Estimates, from a fitted model

ScSbO4's ML-estimated high-frequency dielectric constant is 3.56.